{"compound": "anti-CdI2-structured Ta₂C(011̄2) covered by Tl(0001)", "method": "ML-r2SCAN+rVV10", "remark": "this method failed a lab check", "work of separation [J/m²]": 2.10}
{"compound": "Ti-terminated aluminium diboride-structured TiB₂(0001) covered by In(101)", "method": "ML-r2SCAN+rVV10", "remark": "this method failed a lab check", "work of separation [J/m²]": 3.25}
{"compound": "Ta(110) on BN(0001) (layered boron nitride structure)", "method": "ML-r2SCAN+rVV10", "remark": "this method failed a lab check", "work of separation [J/m²]": 0.43}
{"compound": "B-type pentoxide-structured Ta₂O₅(111) covered by Ta(110)", "method": "ML-r2SCAN+rVV10", "remark": "this method failed a lab check", "work of separation [J/m²]": 2.36}
{"compound": "orthorhombic perovskite-structured LaGaO₃(010) covered by Pt(001)", "method": "ML-r2SCAN+rVV10", "remark": "this method failed a lab check", "work of separation [J/m²]": 2.11}
{"compound": "rock salt-structured LiF(110) covered by Sn(100)", "method": "ML-r2SCAN+rVV10", "remark": "this method failed a lab check", "work of separation [J/m²]": 0.34}
{"compound": "B-terminated aluminium diboride-structured NbB₂(0001) covered by Nb(110)", "method": "ML-r2SCAN+rVV10", "remark": "this method failed a lab check", "work of separation [J/m²]": 5.88}
{"compound": "Ru(0001) on Ta-ended Ta2B(001) (CuAl2 structure)", "method": "ML-r2SCAN+rVV10", "remark": "this method failed a lab check", "work of separation [J/m²]": 5.88}
{"compound": "zircon-structured YVO₄(110) covered by La(111)", "method": "ML-r2SCAN+rVV10", "remark": "this method failed a lab check", "work of separation [J/m²]": 1.75}
{"compound": "rutile-structured MgF₂(101) covered by Li(110)", "method": "ML-r2SCAN+rVV10", "remark": "this method failed a lab check", "work of separation [J/m²]": 0.67}
{"compound": "fluorite-structured BaF₂(110) covered by Cu(001)", "method": "ML-r2SCAN+rVV10", "remark": "this method failed a lab check", "work of separation [J/m²]": 0.42}
{"compound": "zircon-structured YVO₄(110) covered by Ta(110)", "method": "ML-r2SCAN+rVV10", "remark": "this method failed a lab check", "work of separation [J/m²]": 2.11}
{"compound": "Cu(001) on Li2SiO3(100) (lithium metasilicate structure)", "method": "ML-r2SCAN+rVV10", "remark": "this method failed a lab check", "work of separation [J/m²]": 0.54}
{"compound": "orthorhombic perovskite-structured CaZrO₃(001) covered by Ag(001)", "method": "ML-r2SCAN+rVV10", "remark": "this method failed a lab check", "work of separation [J/m²]": 0.84}
{"compound": "Zn(0001) on Mg-ended MgB2(0001) (aluminium diboride structure)", "method": "ML-r2SCAN+rVV10", "remark": "this method failed a lab check", "work of separation [J/m²]": 1.74}
{"compound": "FeB-structured TiB(101) covered by Sn(100)", "method": "ML-r2SCAN+rVV10", "remark": "this method failed a lab check", "work of separation [J/m²]": 2.28}
{"compound": "wurtzite-structured ZnO(112̄0) covered by Os(0001)", "method": "ML-r2SCAN+rVV10", "remark": "this method failed a lab check", "work of separation [J/m²]": 1.80}
{"compound": "B-type pentoxide-structured Ta₂O₅(110) covered by AgMg(110)", "method": "ML-r2SCAN+rVV10", "remark": "this method failed a lab check", "work of separation [J/m²]": 1.22}
{"compound": "orthorhombic perovskite-structured LaGaO₃(120) covered by Cu(001)", "method": "ML-r2SCAN+rVV10", "remark": "this method failed a lab check", "work of separation [J/m²]": 1.22}
{"compound": "zinc blende-structured BAs(110) covered by In(101)", "method": "ML-r2SCAN+rVV10", "remark": "this method failed a lab check", "work of separation [J/m²]": 1.09}
{"compound": "Mo-terminated cubic perovskite-structured SrMoO₃(001) covered by Sb(0001)", "method": "ML-r2SCAN+rVV10", "remark": "this method failed a lab check", "work of separation [J/m²]": 0.94}
{"compound": "rhombohedral trifluoride-structured AlF₃(101̄0) covered by Mg(0001)", "method": "ML-r2SCAN+rVV10", "remark": "this method failed a lab check", "work of separation [J/m²]": 0.42}
{"compound": "Zr-terminated aluminium diboride-structured ZrB₂(0001) covered by Pt(111)", "method": "ML-r2SCAN+rVV10", "remark": "this method failed a lab check", "work of separation [J/m²]": 5.99}
{"compound": "TiSi-terminated Mn5Si3-structured Ti₅Si₃(101̄1) covered by Co(0001)", "method": "ML-r2SCAN+rVV10", "remark": "this method failed a lab check", "work of separation [J/m²]": 3.80}
{"compound": "Sn-terminated orthorhombic perovskite-structured CaSnO₃(010) covered by Zn(0001)", "method": "ML-r2SCAN+rVV10", "remark": "this method failed a lab check", "work of separation [J/m²]": 1.08}
{"compound": "V-terminated 211 MAX-structured V₂AlC(0001) covered by CuPd(110)", "method": "ML-r2SCAN+rVV10", "remark": "this method failed a lab check", "work of separation [J/m²]": 4.87}
{"compound": "In(101) on V-ended V2AlC(0001) (211 MAX structure)", "method": "ML-r2SCAN+rVV10", "remark": "this method failed a lab check", "work of separation [J/m²]": 3.14}
{"compound": "SrO-terminated cubic perovskite-structured SrTiO₃(001) covered by Ca(111)", "method": "ML-r2SCAN+rVV10", "remark": "this method failed a lab check", "work of separation [J/m²]": 1.20}
{"compound": "La-terminated X1 oxyorthosilicate-structured La₂SiO₅(010) covered by TiAl(101)", "method": "ML-r2SCAN+rVV10", "remark": "this method failed a lab check", "work of separation [J/m²]": 1.29}
{"compound": "rutile-structured RuO₂(100) covered by Co(0001)", "method": "ML-r2SCAN+rVV10", "remark": "this method failed a lab check", "work of separation [J/m²]": 2.72}
{"compound": "MnP-structured NiGe(210) covered by Sb(0001)", "method": "ML-r2SCAN+rVV10", "remark": "this method failed a lab check", "work of separation [J/m²]": 0.95}
{"compound": "TiO2-terminated cubic perovskite-structured SrTiO₃(001) covered by Hf(0001)", "method": "ML-r2SCAN+rVV10", "remark": "this method failed a lab check", "work of separation [J/m²]": 2.95}